Machine-learning estimates for possibly hypothetical materials.

ML-HSE06 run on Tl3Sr2USe6 (P-1) finished: estimated band gap = 1.7 eV
ML-HSE06 run on HfSrLi2O4 (I-42m, tetragonal) finished: estimated band gap = 6.0 eV
ML-HSE06 run on Au6ScY (C2/m, monoclinic) finished: estimated band gap = 0.0 eV
ML-HSE06 run on CuPNa4 (I-4, tetragonal) finished: estimated band gap = 0.6 eV
ML-DD-r2SCANH with spin-orbit coupling run on Ti2Ca2RaO7 (Pc, monoclinic) finished: estimated band gap = 4.4 eV
ML-G0W0 with spin-orbit coupling run on W2V2K4O11 (Pna2_1, orthorhombic) finished: estimated band gap = 1.7 eV
ML-HSE06 run on Ti3CaSiN2 (P4/nmm, tetragonal) finished: estimated band gap = 0.0 eV
ML-HSE06 run on Ge5H5ClCuN2O3 (C2/c, monoclinic) finished: estimated band gap = 2.7 eV
ML-HSE06 run on C24Cl24Si2O6 (P-1, triclinic) finished: estimated band gap = 3.8 eV
ML-HSE06 run on Zn4K3F12 (C2/m, monoclinic) finished: estimated band gap = 0.0 eV
ML-HSE06+D3 run on Mo2RbO4F5 (C2/c, monoclinic) finished: estimated band gap = 4.8 eV
ML-HSE06 run on TiMn4Se8 (R-3m) finished: estimated band gap = 0.0 eV
ML-HSE06 run on Ca3MnS4O12 (I4_1/a, tetragonal) finished: estimated band gap = 5.4 eV
ML-HSE06 run on SnCa6O8 (Fm-3m, cubic) finished: estimated band gap = 4.8 eV
ML-HSE06 run on BaY2Mg2C3 (P1) finished: estimated band gap = 0.0 eV
ML-HSE06 run on NbLi2KSi4O12 (C2, monoclinic) finished: estimated band gap = 5.7 eV